Values estimated by a neural network for known or invented materials.

Task: estimate the ML-r2SCAN meta-GGA result for the Al$_2$NdO$_4$Br(102) surface (P4/mmm) (from the bulk band edges) (remark: 4f levels left out).
Answer: ionization potential 6.74 eV

Task: estimate the ML-r2SCAN meta-GGA result for the (331) surface of MgS (Fm-3m).
Answer: ionization potential 5.78 eV

Task: estimate the ML-r2SCAN meta-GGA result for Ba$_2$TlAsS$_4$ (C222$_1$).
Answer: average lattice thermal conductivity κ$_L$ at 300 K without isotope scattering (Boltzmann transport equation, r2SCAN) 0.53 W/(m K)

Q: What does ML-r²SCAN+rVV10 give for HfHSeCl (R3m)?
A: The predicted electronic band gap is 2.41 eV.

Q: What does ML-r2SCAN meta-GGA give for Li8Mn3Cr6PdRh2O24 (Pmm2)?
A: The conduction-band effective mass is 4.9 m_0.

Task: estimate the ML-r2SCAN meta-GGA result for BiNi on amorphous Al2O3 with 7 O/nm² between them (remark: a learned potential made the glass).
Answer: unrelaxed W$_{sep}$ 1.65 J m-2

Q: What does ML-r²SCAN+rVV10 give for Mg(0001) on PtSi(011) (MnP structure) (remark: this method failed a lab check)?
A: The work of separation (WoS) is 2.00 J m-2.

Task: estimate the ML-r2SCAN meta-GGA result for crystalline Ti$_3$ScN$_4$/Al$_2$O$_3$ (remark: a learned potential made the glass).
Answer: unrelaxed W$_{sep}$ 1.25 J m-2

Task: estimate the ML-HSE06 hybrid DFT result for the (100) surface of KScHBP2O9 (P-1) (from the bulk band edges).
Answer: ionization potential 8.35 eV

Task: estimate the ML-r²SCAN+rVV10 result for Hg$_4$SrTe$_5$ (I$\bar{4}$m2) (remark: without LO-TO splitting).
Answer: highest-frequency Γ mode without LO–TO splitting 162 1/cm

Q: What does ML-DFT-LDA give for Pt$_3$Ni$_5$La$_3$Ca$_6$ (Im$\bar{3}$m)?
A: The bulk modulus K is 65 GPa.

Task: estimate the ML-r²SCAN+U+rVV10 result for TbAsO$_4$ (Pnma).
Answer: bulk modulus K 119 GPa

Task: estimate the ML-r²SCAN+rVV10 result for MgO-ZrO$_2$ glass (molar ratio 89:11) (remark: a learned potential made the glass).
Answer: formation energy E$_f$ -2.96 eV atom⁻¹

Task: estimate the ML-HSE06 + SOC result for an In$_{0.0625}$Al$_{0.3125}$Ga$_{0.625}$N/GaN heterostructure on a (0001) Al$_{0.5625}$Ga$_{0.4375}$N substrate (remark: this method failed a lab check).
Answer: CBO (GaN − In$_{0.0625}$Al$_{0.3125}$Ga$_{0.625}$N) -0.15 eV

Q: What does ML-r2SCAN meta-GGA give for the AuCr(001) surface (P2$_1$/m)?
A: The electron work function is 4.65 eV.

Q: What does ML-r2SCAN meta-GGA give for Ba$_2$GeO$_4$ (I4/mmm)?
A: The conduction-band effective mass is 0.42 m_0.

Task: estimate the ML-r²SCAN+U result for W$_3$VRb$_2$O$_{12}$ (C2/m).
Answer: formation energy from the elements -2.35 eV atom⁻¹

Q: What does ML-r2SCAN meta-GGA give for PbSc3N2 (P63/mmc)?
A: The predicted electronic band gap is 0.00 eV.

Q: What does ML-r2SCAN meta-GGA give for ZnSrBaGe$_3$ (Fmmm)?
A: The formation energy from the elements is -0.59 eV atom⁻¹.

Q: What does ML-r2SCAN meta-GGA give for amorphous SiO2/HfO2 with an oxide layer of 75% Cs and 25% Sr (remark: a learned potential made the glass; this method failed a lab check; the HfO2 is largely crystalline)?
A: The ΔV$_{th}$ is -2.056 V.

Q: What does ML-r2SCAN meta-GGA give for MoTi$_4$N$_2$ (I4/mmm)?
A: The unscreened plasma frequency is 3.68 eV.

Q: What does ML-r²SCAN+rVV10 with HSE06 band edges give for the Cd self-interstitial ($\mathrm{Cd_{i}}$) in CdBeSe$_2$ (P3m1) (remark: further charges may be stable)?
A: The (+/0) defect level above the top of the valence band is 1.63 eV.

Q: What does an ML model of the study of a defect (r²SCAN+rVV10, against HSE06's band edges) give for H at an interstitial site ($\mathrm{H_{i}}$) in GeSe$_2$ (I$\bar{4}$2d) (remark: further charges may be stable)?
A: The E$_f$(defect) at E$_F$ = (E$_V$ + E$_C$)/2 for the most favorable chemical potentials is 1.48 eV.

Q: What does ML-r²SCAN+rVV10 give for KNa3Ba2O4 (P21/m)?
A: The effective mass (holes) is 3.6 m_0.

Q: What does ML-r²SCAN+rVV10 give for ZnO-SiO$_2$-WO$_3$ glass (molar ratio 51:33:16) (remark: a learned potential made the glass)?
A: The ρ is 4.64 g cm⁻³.

Q: What does ML-r²SCAN with HSE06 band edges give for the Re–Si(001) interface (remark: this method failed a lab check)?
A: The n-type Schottky barrier height is 0.52 eV.

Task: estimate the ML-r²SCAN with HSE06 band edges result for interstitial H in Ag2ZrSe2S (C2/m) (in the growth that favours it most) (remark: further charges may be stable).
Answer: ΔH$_f$ (E$_F$ = E$_{VBM}$ + E$_g$/2) 1.47 eV

Task: estimate the ML-PBEsol + SOC result for K3In2GaAu (P4/mmm).
Answer: ρ(300 K) 67 micro-ohm cm

Task: estimate the ML-r²SCAN+rVV10 result for RbMnAsCl6 (P312).
Answer: predicted electronic band gap 3.26 eV

Q: What does ML-r2SCAN meta-GGA give for Hf4InAlTc2 (P-6m2)?
A: The bulk modulus K is 145 GPa.

Q: What does ML-r2SCAN meta-GGA give for the Ag$_2$HgZr(101) surface (P4/mmm)?
A: The electron work function is 4.17 eV.

Task: estimate the ML-r2SCAN meta-GGA result for Nb$_3$Ta/HfSiO$_4$ (remark: a learned potential made the glass; this method failed a lab check).
Answer: effective work function of the metal on the dielectric 4.09 eV